Machine-learning estimates, not calculations

ML-predicted HSE06 predicts that a nearest-neighbor Cr_i–O_i pair in zinc-blende gallium arsenide has a pair binding energy (neutral defects, energy released on pairing) of 0.4 eV. estimated HSE06 predicts that a nearest-neighbor Br_N–I_N pair in wurtzite aluminum nitride [P63mc, no. 186] has a pair binding energy (Fermi energy at mid-gap, energy released on pairing) of -1.48 eV. ML-estimated HSE06 predicts that a nearest-neighbor Pd_Si–O_i pair in diamond cubic silicon [Fd-3m, no. 227] (remark: shallow levels aren't counted) has an Ec − ε(+/0) of 1 eV. ML-predicted HSE06 gives a nearest-neighbor La_Hf–W_Hf pair in polar orthorhombic hafnium oxide [Pca21, no. 29] a pair binding energy (Fermi energy at mid-gap, energy released on pairing) of 0.56 eV. estimated HSE06 predicts that Se on O's site next to Sn on Ga's site in beta-Ga2O3 [C2/m] has a pair binding energy (Se_O (q = +2) + Sn_Ga (q = +1) → (Se_O–Sn_Ga) (q = +3), energy released on pairing) of -1.04 eV. estimated HSE06 gives Be on C's site next to Cl on C's site in 4H-SiC [P63mc] (remark: shallow levels aren't counted) an ε(0/-) − Ev of 2.76 eV. surrogate HSE06 predicts that a nearest-neighbor Ag_Cu–V_O pair in cuprite (cuprous oxide) has a pair binding energy (Fermi energy at the conduction band edge, energy released on pairing) of 0.37 eV. surrogate r2SCAN gives Fe migration by the interstitial mechanism in GeO2 [P42/mnm] (rutile, charge +2) a migration barrier of 0.91 eV. ML-HSE06 predicts that a nearest-neighbor Be_Al–Lu_Al pair in α-alumina has a pair binding energy (Fermi energy at the conduction band edge, energy released on pairing) of 0.23 eV. ML-estimated HSE06 gives a nearest-neighbor S_O–V_O pair in c-indium oxide (remark: shallow levels aren't counted) an ε(4+/2+) − Ev of 0.95 eV. ML-predicted HSE06 gives a nearest-neighbor C_As–Cd_In pair in CuAu-I ordered In0.5Ga0.5As (an ordered alloy) a pair binding energy (Fermi energy at the valence band edge, energy released on pairing) of -0.25 eV. ML-predicted HSE06 predicts that a nearest-neighbor W_Ga–Ni_i pair in wurtzite gallium nitride [P63mc, no. 186] (remark: shallow levels aren't counted) has an Ec − ε(+/0) of 0.5 eV. ML-estimated r2SCAN gives S migration by the interstitial mechanism in BeO [P63mc] (wurtzite, charge 0) a migration barrier of 1.45 eV. ML-estimated HSE06 predicts that a nearest-neighbor Ag_Mo–S_Mo pair in 2H-molybdenum disulfide (remark: shallow levels aren't counted) has an ε(0/-) − Ev of 0.4 eV. surrogate HSE06 gives a nearest-neighbor B_Zr–I_O pair in monoclinic zirconia [P21/c, no. 14] (remark: shallow levels aren't counted) an ε(0/2-) − Ev of 4.77 eV. ML-predicted HSE06 predicts that a nearest-neighbor Cu_Ga–Ti_Ga pair in cubic gallium antimonide (remark: shallow levels aren't counted) has an ε(0/-) − Ev of 0.05 eV. ML-estimated HSE06 predicts that a nearest-neighbor Ge_Si–Sb_Si pair in alpha-quartz silica [P3221, no. 154] has a pair binding energy (Ge_Si (q = 0) + Sb_Si (q = +1) → (Ge_Si–Sb_Si) (q = +1), energy released on pairing) of -0.01 eV. ML-predicted HSE06 gives a nearest-neighbor In_Ca–V_F pair in fluorite calcium fluoride a pair binding energy (Fermi energy at mid-gap, energy released on pairing) of -0.4 eV. ML-predicted HSE06 predicts that a nearest-neighbor I_Te–Mn_Zn pair in zinc-blende ZnTe has a pair binding energy (I_Te (q = +1) + Mn_Zn (q = -1) → (I_Te–Mn_Zn) (q = 0), energy released on pairing) of 0.74 eV. ML-predicted HSE06 predicts that a nearest-neighbor Ga_C–N_C pair in diamond (carbon) has a pair binding energy (Ga_C (q = -1) + N_C (q = -1) → (Ga_C–N_C) (q = -2), energy released on pairing) of 1.02 eV. estimated HSE06 predicts that Cu on B's site next to a vacancy of N in h-BN [P63/mmc] (remark: shallow levels aren't counted) has an Ec − ε(0/-) of 3.53 eV. ML-HSE06 gives a nearest-neighbor Zn_Ti–K_i pair in rutile (titanium dioxide) a pair binding energy (Zn_Ti (q = -2) + K_i (q = +1) → (Zn_Ti–K_i) (q = -1), energy released on pairing) of 0.35 eV. surrogate HSE06 predicts that B_i migration in rock-salt magnesium oxide (singly positive) has a migration barrier of 2.15 eV. estimated HSE06 gives Zn on Ge's site next to Zn on Ge's site in diamond-cubic Ge [Fd-3m] (remark: shallow levels aren't counted) an ε(3-/4-) − Ev of 0.7 eV. ML-HSE06 gives La migration by the interstitial mechanism in GaP [F-43m] (zinc-blende, charge +3) a migration barrier of 1.57 eV. ML-predicted HSE06 predicts that Zn on Zr's site next to a vacancy of Zr in ZrSiO4 [I41/amd] has a pair binding energy (Zn_Zr (q = -1) + V_Zr (q = +1) → (Zn_Zr–V_Zr) (q = 0), energy released on pairing) of 1.12 eV. estimated HSE06 predicts that Ge_i migration in zinc-blende indium phosphide (net charge +4) has a migration barrier of 2.01 eV. surrogate HSE06 gives interstitial Cr next to interstitial F in rhombohedral LaAlO3 [R-3c] (remark: shallow levels aren't counted) an Ec − ε(+/0) of 2.46 eV. ML-predicted HSE06 gives a nearest-neighbor Br_O–N_O pair in monoclinic IGZO [P2/m, no. 10] (an ordered alloy) a pair binding energy (Br_O (q = +1) + N_O (q = +2) → (Br_O–N_O) (q = +3), energy released on pairing) of -0.31 eV. ML-HSE06 gives a nearest-neighbor In_Hf–Ta_Hf pair in monoclinic ordered Hf0.5Zr0.5O2 [Pc, no. 7] (an ordered alloy) (remark: shallow levels aren't counted) an ε(2-/4-) − Ev of 5.23 eV. ML-estimated r2SCAN predicts that Ge_i migration in β-silicon nitride (doubly negative) has a migration barrier of 0.4 eV. ML-HSE06 gives S_i migration in wurtzite zinc oxide (doubly negative) a migration barrier of 1.03 eV.